Estimates for ideal, clean interfaces

crystal, method, remark, result
film of cubic Al (111) on orthorhombic YGe (001), ML-predicted r2SCAN+rVV10, -, separation work 1.6 J/m^2
film of tetragonal TaAs (103) on cubic V (100), ML-predicted r2SCAN+rVV10, -, separation work 3.6 J/m^2
film of W (100) [Pm-3n] on SiO2 (001) [I-42d], ML-predicted r2SCAN+rVV10, this method failed a lab check: work of separation, separation work 3 J/m^2
CuZn(110) on Ta-ended TaB2(0001) (aluminium diboride structure), ML-predicted r2SCAN+rVV10, "this method has passed no lab check, and failed one on pairs that react", ideal work of separation (W_sep) 4 J/m^2
Imm2 Cu2SnTe3(121) on P63/mmc Hf3Al3C5(0001), ML-predicted r2SCAN+rVV10, -, separation work 1.8 J/m^2
film of hexagonal Lu (0001) on hexagonal MoP (10-10), ML-predicted r2SCAN+rVV10, -, separation work 4.2 J/m^2
film of hexagonal Cr2AlC (0001) on cubic ScPt3 (100), ML-predicted r2SCAN+rVV10, -, separation work 5.3 J/m^2
film of cubic Cu (111) on cubic MgSe2 (100), ML-predicted r2SCAN+rVV10, this method failed a lab check: work of separation, separation work 1.1 J/m^2
film of hexagonal Sc5Si3 (0001) on hexagonal Ta2AlC (0001), ML-predicted r2SCAN+rVV10, -, separation work 4 J/m^2
film of hexagonal ThNi2 (10-10) on rhombohedral RbSmSe2 (10-14), ML-predicted r2SCAN+rVV10, this method failed a lab check: work of separation, separation work 1.5 J/m^2
Cmcm YGe3(001) on I4/mmm In(101), ML-predicted r2SCAN+rVV10, -, separation work 1.2 J/m^2
film of cubic Co2MnSn (111) on cubic TiRu (111), ML-predicted r2SCAN+rVV10, -, separation work 5.4 J/m^2
K(110) on Sn-ended Ti2SnC(0001) (211 MAX structure), ML-predicted r2SCAN+rVV10, "this method has passed no lab check, and failed one on pairs that react", ideal work of separation (W_sep) 1.3 J/m^2
Pm-3m RuAl(110) on I41/amd Sn(110), ML-predicted r2SCAN+rVV10, -, separation work 2.6 J/m^2
film of cubic YNi2 (111) on monoclinic In2Ge2O7 (010), ML-predicted r2SCAN+rVV10, this method failed a lab check: work of separation, separation work 3.2 J/m^2
CaMoO4 (112) with a Sr (001) overlayer, ML-predicted r2SCAN+rVV10, this method failed a lab check: a work of adhesion's change between two substrates, ideal work of separation (W_sep) 1 J/m^2